Machine-learning estimates (not simulated directly).

Within ML-DFT-r2SCAN, SrPbAl4O2(BO3)4 (R-3) is found to have an effective mass of a hole (m*h) of 11 m₀.

Within ML-DFT-r2SCAN, MnRhF6 (P312) is found to have an effective mass of a hole (m*h) of 5 m₀.